Rough figures, taken from calculations and perturbed at random

| Formula | Case | Functional | +1/0 thermodynamic level below the CBM [eV] |
|---|---|---|---|
| m-HfO2 | nearest-neighbor pair of a Nb atom occupying a Hf site and a La atom occupying a Hf site | approximate HSE06 | 4.79 |